Within ML-r²SCAN, amorphous Sb85Cr15 oxide (remark: a learned potential made the glass) is found to have a ΔE_form of -1.87 eV atom⁻¹.

A dilute S solute in Ag [Fm-3m] was studied in ML-r²SCAN, where its enthalpy of dissolution of the solute from its elemental form equals 0.40 eV.

Within ML-r²SCAN, Zr5VGa4 intermetallic [P4/mmm, tetragonal] is found to have an elastic shear modulus of 45.4 GPa.

Within ML-r2SCAN+rVV10, Mg2Cu8Ge3Te9As7 [C2] is found to have a bulk modulus B0 of 60 GPa.

Within ML-r2SCAN+rVV10, RbAlW2O8 (rubidium aluminum tungsten oxide) [P-3m1, trigonal] is found to have an estimated energy gap of 5.20 eV.

Within ML-r²SCAN, a-(SiO2)0.41(TiO2)0.34(GeO2)0.14(BaO)0.11 (remark: a learned potential made the glass) is found to have a total dielectric constant (electronic + ionic) of 9.6.

Within ML-r2SCAN+rVV10, a (0001) slab of AgC2LaO6 [R-3, rhombohedral] is found to have an E_vac − E_VBM of 5.68 eV.

Within ML-r2SCAN+rVV10 with HSE06 band edges, NiAl(110) on AlF3(10−10) (rhombohedral trifluoride structure) is found to have a φBn of 2.52 eV.